| Compound | Symmetry | Theory | Vibrational free energy (50 K) [meV/atom] |
|---|---|---|---|
| GaCsS3 | P21/c | ML-r²SCAN+rVV10 | 34.2 |